Surrogate-model predictions

{"compound": "P63/mmc Ti2AlN(0001) on Pm-3m NdZn(111)", "method": "ML-r²SCAN+rVV10", "work of separation [J/m²]": 3.3}
{"compound": "HfC(100) [Fm3̄m]/Te₂SO₇(010) [Pmn2₁] junction", "method": "ML-r²SCAN+rVV10", "remark": "this method failed a lab check: work of separation", "work of separation [J/m²]": 0.7}
{"compound": "CuSe₂(101) [Pnnm]/Cu₂CdGeTe₄(001) [I4̄2m] junction", "method": "ML-r²SCAN+rVV10", "remark": "this method failed a lab check: work of separation", "work of separation [J/m²]": 0.6}
{"compound": "MoO₃(100) [Pnma]/K₂PtS₂(011) [Immm] junction", "method": "ML-r²SCAN+rVV10", "work of separation [J/m²]": 0.6}
{"compound": "RbN₃(100) [I4/mcm]/Ba₂TiO₄(001) [P2₁/c] junction", "method": "ML-r²SCAN+rVV10", "work of separation [J/m²]": 0.6}
{"compound": "Ru₂B₃(101̄0) [P6₃/mmc]/Ir₃Ge₇(110) [Im3̄m] junction", "method": "ML-r²SCAN+rVV10", "work of separation [J/m²]": 3}
{"compound": "HfMo₂(111) [Fd3̄m]/ZrTe(101̄1) [P6̄m2] junction", "method": "ML-r²SCAN+rVV10", "work of separation [J/m²]": 3.4}
{"compound": "Co(101̄0) [P6₃/mmc]/Ir₂Si(100) [Pnma] junction", "method": "ML-r²SCAN+rVV10", "work of separation [J/m²]": 4}